| crystal | space group | case | method | valence band maximum below the vacuum level [eV] |
|---|---|---|---|---|
| Ag₂MgGeS₄(010) | Pc | - | ML-r2SCAN+rVV10 | 6.13 |
| NaScO2 | R-3m | (10-17) surface | ML-r2SCAN+rVV10 | 4.68 |
| Mg₂GeO₄(001) | Pbca | - | ML-r2SCAN | 6.62 |
| CaCdSe₂(118) | P4̄m2 | - | ML-r2SCAN | 5.67 |
| Ca₂Ti₂Zn₃Ga₁₀Si₃O₃₀(112̄) | P2 | - | ML-r2SCAN+U | 6.78 |
| CdMnTeO₆(0001) | P312 | - | ML-r2SCAN+U | 6.82 |
| Li4VO4F | Cc | (010) surface | ML-r2SCAN | 6.39 |
| GaAs(101̄0) | P6₃mc | - | ML-r2SCAN | 5.08 |
| AlSbO₄(011) | P2₁2₁2 | - | ML-r2SCAN+rVV10 | 7.77 |
| La2GaN3 | C2/c | (10-1) surface | ML-r2SCAN+rVV10 | 3.44 |
| LiB2PN4 | I-42m | (110) surface | ML-r2SCAN | 5.68 |
| Pa₂HfO₇(0001) | R3̄m | - | ML-r2SCAN+rVV10 | 7.13 |
| Mg₃Al₂Si₃O₁₂(110) | Ia3̄d | - | ML-r2SCAN+rVV10 | 6.57 |
| SrMn₂Fe₄O₁₁(331̄) | Cc | - | ML-r2SCAN+U | 5.85 |
| Sr₃CdB₈S₁₆(010) | Pmn2₁ | - | ML-r2SCAN+D4 | 5.41 |
| Ba₂LaTaO₆(113̄) | C2/c | - | ML-r2SCAN | 5.28 |